Estimates for ideal, clean interfaces

cubic ZnS(110) covered by orthorhombic NiGe(001)
functional: ML-estimated r2SCAN+rVV10
remark: this method failed a lab check: work of separation
interfacial work of separation: 0.8 J m⁻²

P21/m ZrTe3(001) on P63/mcm Zr5Si3(10-10)
functional: ML-estimated r2SCAN+rVV10
interfacial work of separation: 2.1 J m⁻²